C2/c Y2GeO5(20-1) on Pnma Ca2GeO4(101), fit 2 by ML-r²SCAN+rVV10 with HSE06 band edges → band offset VBM(Y₂GeO₅) − VBM(Ca₂GeO₄) 0.00 eV
CrO₆TeY (Pna2₁) by ML-HSE06 → predicted VBM–CBM gap 3.93 eV
CdₓMg₁₋ₓS (x = 0.3125)/ZnS₀.₆₈₇₅Se₀.₂₅Te₀.₀₆₂₅ heterojunction on ZnSe(001) by ML-HSE06+SOC (remark: this method failed a lab check) → band offset VBM(Cd₀.₃₁₂₅Mg₀.₆₈₇₅S) − VBM(ZnS₀.₆₈₇₅Se₀.₂₅Te₀.₀₆₂₅) -1.14 eV
Bi₃CaCu₂GaNb₂O₁₅ (P2₁), neutral vacancy on the Ga sublattice, Ga-rich limit by ML-r²SCAN → defect formation enthalpy ΔHf 7.25 eV
copper(II) selenite (CuSeO₃) (Pbca), (010) surface plane by ML-r²SCAN → surface energy γ 0.33 J m-2
Ca₆CuPd₃RhSi (P4₂/mmc), neutral vacancy on the Ca sublattice, Ca-rich limit by ML-r²SCAN+rVV10 → defect formation enthalpy ΔHf 1.93 eV
CaPtSn (Pnma) by ML-PBEsol → resistivity ρ at 300 K 24.6 μΩ·cm
Ag₃NaO₈Ru₂(010) surface (C2/c) by ML-r²SCAN → IP 5.62 eV
Ti3In on amorphous ZrO2 by ML-r²SCAN (remark: a learned potential made the glass; this method failed a lab check) → effective work function 3.77 eV
GeHg₂O₄(210) surface (Pnma) by ML-r²SCAN → IP 7.00 eV
AgBO2 (R-3m), Ag migration by the vacancy mechanism, charge: 1, path: the easiest by ML-r²SCAN on a learned potential's paths → migration barrier 0.31 eV
chromium(II) telluride (CrTe) (P6₃/m), (213̄0) surface plane by ML-LDA → E_vac − EF 4.86 eV
RbS₄SnTm (Pnma) by ML-HSE06 → ε_inf 4.46
largely disordered PtTi on amorphous SiO2 by ML-r²SCAN (remark: a learned potential made the glass; this method failed a lab check) → effective work function 3.93 eV
PtB2 (P6/mmm) by ML-r²SCAN → plasma frequency ωp 7.80 eV
P63/mmc LiO(10-12) on P-43n Ag3PO4(110) by ML-r²SCAN+rVV10 with HSE06 band edges → band offset VBM(LiO) − VBM(Ag₃PO₄) -0.12 eV
As₂O₇Si₂ (P1̄) by ML-r²SCAN+rVV10 → shear modulus of elasticity 18.2 GPa
K₂SSc(100) surface (P4/mmm) by ML-r²SCAN+rVV10 → E_vac − EF 2.36 eV
Sc3Zn4Sn2 (P-62m) by ML-r²SCAN → predicted VBM–CBM gap 0.00 eV
KNaO₇P₂Zn (P2₁/c) by ML-r²SCAN → predicted VBM–CBM gap 5.07 eV
Fe-Co-Mo-B glass (15 at.% Co, 9 at.% Mo and 8 at.% B, balance Fe) by ML-r²SCAN (remark: a learned potential made the glass) → energy of formation from the elements 0.14 eV per atom
ruthenium(101̄1) (P6₃/mmc)/zinc silicon arsenide (100) (I4̄2d) by ML-r²SCAN+rVV10 with HSE06 band edges (remark: this method failed a lab check) → n-type Schottky barrier 1.27 eV
In₀.₂₅Al₀.₀₆₂₅Ga₀.₆₈₇₅Sb/CdₓMg₁₋ₓSe (x = 0.3125) heterojunction on In₀.₂₅Al₀.₇₅As(001) by ML-HSE06+SOC (remark: this method failed a lab check) → band offset VBM(In₀.₂₅Al₀.₀₆₂₅Ga₀.₆₈₇₅Sb) − VBM(Cd₀.₃₁₂₅Mg₀.₆₈₇₅Se) 2.37 eV
Au₃Fe₄Ni (C2/m) by ML-r²SCAN → shear modulus of elasticity 47.2 GPa